## Sr2TiTlO5 (Ima2)
ML-HSE06 results
high-frequency dielectric constant: 4.86

## Fe3Pt on amorphous HfO2
ML-r2SCAN results
remark: a learned potential made the glass
ideal work of separation with unrelaxed surfaces: 2.02 J/m2